At the ML-r2SCAN+rVV10 level, amorphous (SiO2)0.907(Nb2O5)0.093 (remark: a learned potential made the glass) shows a Young's modulus of elasticity of 61 GPa.
At the ML-r²SCAN level, trigonal F9 Hg1 K3 Zn2 (space group P-3m1) shows an average electron effective mass of 0.53 m_e.